Approximate values from a learned model for known or invented materials (not simulated directly):

ML-DFT (r2SCAN) predicts that Al5Pd2 in R-3m, No. 166 (remark: without LO-TO splitting) has a highest phonon wavenumber at q = 0 (without LO–TO splitting) of 370 cm⁻¹. ML-DFT (r2SCAN) gives a neutral vacancy on the Pb sublattice in PbCuS2O7 in P21/c, No. 14 (Pb-rich) an energy of formation of 5.36 eV. ML-r2SCAN with HSE06's shift predicts that a-Zr0.59Nb0.41O2.205 (remark: a learned potential made the glass; this method failed a lab check) has an estimated Tauc gap of 4.35 eV. ML-r2SCAN with HSE06's shift gives a-Hf0.84Te0.08Si0.05Zr0.03O2 (remark: a learned potential made the glass; this method failed a lab check) an estimated Tauc gap of 4.72 eV. an ML model of a learned potential predicts that a-As9Ge33Si5Te53 has a mass density of 5.14 g/cm3. ML-DFT (r2SCAN) predicts that Ca3Hf9Si12Ge in R3m, No. 160 has an intrinsic resistivity at 300 K of 38.7 uOhm cm. ML-r2SCAN+rVV10 predicts that Pm-3m NdB6(111) on P21/c La2SiO5(100), fit 2 (remark: this method failed a lab check) has a work of separation W_sep of 0.91 J/m2. ML-r2SCAN with HSE06's shift predicts that a-S19Sb28Si39Sr14 (remark: a learned potential made the glass; this method failed a lab check) has an estimated Tauc gap of 1.01 eV. ML-DFT (r2SCAN) predicts that ScTa3Ti3GaN8(101) surface in C2/m, No. 12 has a γ_surf of 1.41 J/m2. ML-hybrid DFT (HSE06) gives LaYAl2O6 in R32, No. 155 a high-frequency dielectric constant of 3.95. ML-DFT (r2SCAN) gives K3InAs2O8(0001) surface in P-3m1, No. 164 a γ_surf of 0.39 J/m2. ML-DFT (r2SCAN) predicts that the (Pd_S + S_Pd) defect complex in Zr2PdS in P63/mmc, No. 194 (charge: 0) has a site-exchange energy for two neighboring atoms of 1.67 eV.